Surrogate-model predictions

[ML-predicted r2SCAN+rVV10] Cmcm FeAl6(111) on Pm-3n Mo3Ge(100): work of separation = 3.7 J m⁻²
[ML-predicted r2SCAN+rVV10] Sr₄P₂O(001) grown on NaTmS₂(101̄4): work of separation = 0.9 J m⁻²
[ML-predicted r2SCAN+rVV10] P63/mmc Ta2GaC(0001) on Immm K2PtS2(011) (remark: this method failed a lab check: work of separation): work of separation = 1.3 J m⁻²
[ML-predicted r2SCAN+rVV10] AuZn(110) grown on TmMg(100): work of separation = 3.1 J m⁻²
[ML-predicted r2SCAN+rVV10] CaHBr(001) grown on LiCl(100): work of separation = 0.2 J m⁻²
[ML-predicted r2SCAN+rVV10] bcc W(110) grown on C-type Pr₂O₃(110) (remark: this method failed a lab check: work of separation): work of separation = 1.9 J m⁻²
[ML-predicted r2SCAN+rVV10] SrZn₂As₂(101̄1) grown on BiOI(001): work of separation = 0.4 J m⁻²
[ML-predicted r2SCAN+rVV10] HoMg(110) grown on SrTiN₂(001) (remark: this method failed a lab check: work of separation): work of separation = 1.3 J m⁻²
[ML-predicted r2SCAN+rVV10] Pt(001)–WSi₂(110) interface (remark: this method has passed no lab check, and failed one on pairs that react): work of separation = 4.8 J m⁻²
[ML-predicted r2SCAN+rVV10] Pm-3n Mo3Ge(100) on Ia-3 Sc2O3(100) (remark: this method failed a lab check: work of separation): work of separation = 1.9 J m⁻²
[ML-predicted r2SCAN+rVV10] Im-3m W(110) on Cmmm CdUO4(010) (remark: this method failed a lab check: work of separation): work of separation = 2.1 J m⁻²
[ML-predicted r2SCAN+rVV10] BaCu₂O₂(100) grown on TlAgTe(101): work of separation = 0.8 J m⁻²